Estimates, from a fitted model

Columns: ML-estimated energy gap [eV]; ML-estimated atomic volume Ω [Å³]
Ba3S0.95F0.05O6: 4.97 17.4
Ni0.9Co0.1S: 0.48 14.3
Al2Ba3As4: 1.38 30
SeNBr: 2.80 26
Ge0.48Sn0.52Bi2Te4: 0.20 32
S2SrZn: 3.31 23
Mo2BiErO9: 2.83 14.3
FeNd25S39 (I23, no. 197): 2.17 23